ML-r²SCAN shifted to the HSE06 gap gives LiZrO(PO₄) (space group Pc) a direct absorption coefficient at 589 nm of 0.0 per μm.